ML-r²SCAN+U gives Ta2Ti22O49 (Pm, #6) (calculated at 300 K) a phonon thermal conductivity of the isotopically pure crystal of 3.0 W/m-K.
ML-r²SCAN+rVV10 with HSE06 band edges gives the rhombohedral RbDyS2(0001)/monoclinic ZrMo2O8(20-1) interface (remark: 4f levels left out) a valence band offset Ev(RbDyS2) − Ev(ZrMo2O8) of 3.5 eV.
ML-r²SCAN+U predicts that Sn3NiK2O8 (R-3m, #166) has a conduction-band effective mass of 0.4 m₀.
ML-r²SCAN gives AlScAsP (R3m, #160) a static k value of 15.
ML-r²SCAN gives Mn2LaB2 (Fddd, #70) a bulk modulus B0 of 103 GPa.
ML-r²SCAN+rVV10 gives Mg3Cs2Se4(001) surface (Fmmm, #69) an ionization potential of 3.8 eV.
ML-r²SCAN+rVV10 gives BiCuP2Se6(01-1) surface (P-1, #2) a γ_surf of 0.3 J/m².
ML-r²SCAN predicts that Ge10Si53As7Te30 glass (at.%) (remark: a learned potential made the glass) has a static k value of 15.
ML-r²SCAN+rVV10 gives (Ta2O5)0.36(Al2O3)0.31(B2O3)0.25(Y2O3)0.08 glass (remark: a learned potential made the glass) a Young modulus of 90 GPa.
ML-r²SCAN gives W5LaGe2 (Immm, #71) a predicted VBM–CBM gap of 0.0 eV.
ML-r²SCAN+rVV10 predicts that CaLi6I8 (Fm-3m, #225) has a conduction-band effective mass of 0.6 m₀.
ML-r²SCAN predicts that Pd2YGeSi (P4/nmm, #129) has a ρ(300 K) of 23 μΩ-cm.
ML-r²SCAN+rVV10 gives LiHgCl3 (Cm) a hole effective mass mh* of 2.2 m₀.
ML-r²SCAN predicts that Mg4P2Se (I-42d, #122) has an E_form of -0.9 eV per atom.
ML-r²SCAN predicts that yttrium nitride (YN) (P63mc, #186) has an ε∞ of 5.7.
ML-r²SCAN+rVV10 gives two-layer HfNBr (bulk space group 59) (remark: this method failed a lab check) a W_sep of 0.25 J/m².
ML-r²SCAN+rVV10 predicts that the NbN(100)/1L-SnS contact has a work of adhesion W_adh for rigid separation of 1.6 J/m².
ML-r²SCAN gives the (131) surface of Ca4Mn6O12(O2) (Cmc21) a γ_surf of 1.1 J/m².
ML-r²SCAN+rVV10 with HSE06 band edges gives the KBr(001)–Zr(0001) interface a Schottky barrier height for electrons of 1.2 eV.
ML-r²SCAN predicts that ZrB12 on an InAlP2(001) substrate has an interface energy of 1.3 J/m².
ML-r²SCAN predicts that In2ZnGeN4 (Pmn21, #31) has a shear modulus of 74 GPa.
ML-r²SCAN+rVV10 predicts that Ca2GaBi2 (Cmc21) has a bulk modulus B0 of 36 GPa.
ML-r²SCAN+rVV10 predicts that CdAg2GeTeSe3 (Cm, #8) has an E_form of -0.3 eV per atom.
ML-r²SCAN with HSE06 band edges predicts that the Ta_Hf defect in Hf2ON2 (P1, #1) (growth conditions most conducive to defect formation) (remark: further charges may be stable) has a defect formation energy at mid-gap of 0.0 eV.